Learned estimates of DFT results for materials that may not exist (not simulated directly)

Calculations on non-crystalline Y<sub>2</sub>O<sub>3</sub>-In<sub>2</sub>O<sub>3</sub> (32 mol% In<sub>2</sub>O<sub>3</sub>, balance Y<sub>2</sub>O<sub>3</sub>) with ML-r2SCAN+rVV10 (remark: a learned potential made the glass) yield a ΔE<sub>f</sub> of -3.2 eV atom⁻¹.
Calculations on GaAs/Al0.4375Ga0.5625As0.8125P0.1875 on GaAs(110) with ML-HSE06 with spin–orbit coupling (remark: this method failed a lab check) yield a conduction-band edge of Al<sub>0.4375</sub>Ga<sub>0.5625</sub>As<sub>0.8125</sub>P<sub>0.1875</sub> above that of GaAs of 0.3 eV.